Estimates, from a fitted model

# ML-estimated band gap [eV]; ML-estimated thermal conductivity [W/(m K)]; ML-estimated highest Γ-point phonon frequency [wavenumbers]; ML-estimated average atomic volume [Å³]; ML-estimated Debye characteristic temperature [K]
KDyGeO4: 5.21, 2.91, 821, 15.39, 371
ScP$_3$H$_6$O$_6$: 6.23, 2.62, 2506, 12.28, 340
cobalt nickel oxide Co$_{2.91}$Ni$_{0.09}$O$_4$: 1.48, 9.6, 662, 9.40, 518
K$_4$Mn$_6$W$_4$Br$_{10}$O$_{13}$: 3.25, 1.81, 799, 23.0, 180
rubidium potassium magnesium hydride Rb$_{0.01}$K$_{0.99}$MgH$_3$: 4.68, 6.4, 1178, 13.08, 551
scandium nickel oxide Sc$_6$NiO$_{10}$: 4.04, 5.9, 713, 11.19, 645
Na$_5$Ni$_3$AsS$_8$: 1.36, 1.39, 435, 20.2, 283
neodymium gadolinium nickel oxide Nd$_2$Gd$_2$NiO$_7$: 3.56, 2.29, 662, 13.26, 395
AlBi0.98Pr0.02I6: 1.94, 0.405, 316, 42.0, 107
Li3Ag2Br3Cl2: 3.69, 0.53, 260, 21.9, 189
SrIBr (strontium bromoiodide): 5.54, 0.74, 148, 35.2, 156
Lu0.6Ho0.4Bi2BrO4: 2.38, 1.44, 546, 16.99, 266
CsPbBr1.53Cl1.47: 2.58, 0.351, 154, 36.9, 132
lead palladium chloride Pb$_{0.8}$Pd$_{0.2}$Cl$_2$: 2.39, 0.55, 300, 26.3, 151
In2CrTe4: 0.47, 0.98, 238, 31.2, 158
Li$_2$GeWO$_6$ (R3, #146): 4.03, 3.52, 899, 10.12, 480
potassium cesium yttrium chloride K$_{2.88}$Cs$_{0.12}$YCl$_6$: 6.46, 1.19, 283, 31.3, 202
lithium gallium bismuth selenide LiGaBi$_4$Se$_8$: 0.68, 0.478, 271, 26.7, 174
Na$_{0.94}$Rb$_{0.06}$SmGeO$_4$ (Pna2$_1$, #33): 4.95, 2.34, 812, 14.26, 394
calcium zinc sulfide Ca$_{0.95}$Zn$_{0.05}$S: 4.42, 8.3, 265, 22.9, 423
K$_2$Tb$_2$GeSe$_6$: 2.08, 0.85, 273, 28.6, 185
HgH$_2$O$_2$: 3.59, 2.55, 3075, 11.55, 179
strontium hafnium copper sulfide Sr$_2$HfCu$_2$S$_5$: 1.66, 1.00, 338, 20.7, 281
B$_3$BrCu$_5$O$_9$: 2.09, 4.31, 1289, 11.66, 382
Na$_{1.33}$Sr$_{0.998}$Pb$_{0.001}$PO$_{3.671}$: 6.49, 1.62, 1033, 13.27, 435
cobalt beryllium selenide Co$_{0.93}$Be$_{0.07}$Se: 0.84, 2.87, 377, 17.31, 255
SrLaAgS3: 2.71, 1.14, 269, 24.3, 260
La3YO6: 5.22, 3.79, 563, 17.22, 374
CdInGaHg4O8: 2.23, 2.17, 710, 14.73, 214
CuAlS$_{1.7}$Te$_{0.3}$: 2.99, 2.19, 451, 19.55, 335
calcium zirconium oxide Ca$_6$ZrO$_8$ (Fm-3m, #225): 5.62, 4.70, 593, 14.17, 584
Cl$_7$Pb$_2$Rh: 2.08, 0.493, 349, 25.1, 158